According to ML-r²SCAN, CaPd2Al3 [P6/mmm, No. 191] has a room-temperature resistivity of 14.2 μΩ cm.